ML-hybrid DFT (HSE06) predicts that N on O's site in La2ScAlO6 in P21/c (remark: further charges may be stable) has a transition level above valence band (0/-1) of 2.04 eV.
ML-r2SCAN+rVV10 with HSE06 band edges predicts that a $\mathrm{O_{S}}$ center in rhombohedral Bi$_2$SSe$_2$ in R3m (remark: further charges may be stable) has a transition level above valence band (0/-1) of 1.41 eV.